NiWO4 in R3c, at 300 K; ML-r2SCAN+U; isotopically pure lattice thermal conductivity: 7.9 W/(m K)
CoAl(110) on BaSO4(001) (baryte structure); ML-r2SCAN+rVV10 with HSE06 band edges; electron barrier: 3.95 eV